# Output of a DFT surrogate for known or invented materials

According to ML-r²SCAN, Sr₇CaTi₂O₁₂ (space group R32) (T/K = 300) has a four-phonon percentage of the total scattering rate of heat-carrying phonons of 7.4.
According to ML-r2SCAN shifted to the HSE06 gap with spin–orbit coupling, CsTl₂Sc₃F₁₂ (space group R-3m) has a refractive index at 589 nm (E ⊥ c) of 1.59.
According to ML-r2SCAN shifted to the HSE06 gap with spin–orbit coupling, BiNiF₅ (space group P-1) has a long-wavelength refractive-index anisotropy of 0.041.
At the ML-r²SCAN level, PrCuBi (space group P6₃/mmc) shows an absorptive part of the interband relative permittivity at 5 eV of 9.6.